Estimates from a network trained on simulations for known or invented materials (not first-principles results)

Within ML-r²SCAN+rVV10, AuCsS (Cmcm) is found to have an enthalpy of formation of -0.89 eV per atom.